Estimates for ideal, clean interfaces

1. Fm-3m SrS(100) on P-1 Nb2Se9(001): surrogate r²SCAN+rVV10 work of separation (WoS) 0.43 J m⁻²
2. Ta(110) in contact with NbSi2(0001) (C40 structure): surrogate r²SCAN+rVV10 (remark: this method has passed no lab check, and failed one on pairs that react) interfacial cleavage energy 4.97 J m⁻²
3. Pt3Ge2(001) (Pnma)/AlNbO4(001) (C2/m): surrogate r²SCAN+rVV10 (remark: this method failed a lab check: work of separation) work of separation (WoS) 0.43 J m⁻²
4. Ag2F(10-10) (P-3m1)/CuAu3(110) (Pm-3m): surrogate r²SCAN+rVV10 work of separation (WoS) 1.78 J m⁻²
5. P-62m TaN(10-11) on I-42d AgAlSe2(101): surrogate r²SCAN+rVV10 (remark: this method failed a lab check: work of separation) work of separation (WoS) 1.47 J m⁻²
6. P63/mmc Mg(0001) on Pa-3 PdAs2(110): surrogate r²SCAN+rVV10 work of separation (WoS) 1.88 J m⁻²
7. P-3m1 TiTe2(0001) on Fm-3m Rb2Se(111): surrogate r²SCAN+rVV10 (remark: this method failed a lab check: work of separation) work of separation (WoS) 0.25 J m⁻²
8. YGe3(010) (Cmcm)/Ru(10-10) (P63/mmc): surrogate r²SCAN+rVV10 work of separation (WoS) 4.71 J m⁻²
9. Ta2B(001) (I4/mcm)/Sn(110) (I41/amd): surrogate r²SCAN+rVV10 work of separation (WoS) 2.75 J m⁻²
10. Pm-3n V3Sb(100) on I4/m Ta4N5(001): surrogate r²SCAN+rVV10 work of separation (WoS) 3.21 J m⁻²
11. SnNb2O6(100) (C2/c)/HfO2(210) (Pca21): surrogate r²SCAN+rVV10 work of separation (WoS) 0.79 J m⁻²
12. Pmmn RuB2(100) on Pnma Co2Si(001): surrogate r²SCAN+rVV10 work of separation (WoS) 4.05 J m⁻²